{"formula": "AgC6O2N2H5S", "sg": "P21/c", "xc": "ML-DFT (r2SCAN)", "ε∞ (r2SCAN)": 3.38}
{"formula": "Ca2LaN4Ta", "sg": "Pmn21", "xc": "ML-hybrid DFT (HSE06)", "ε∞": 5.03}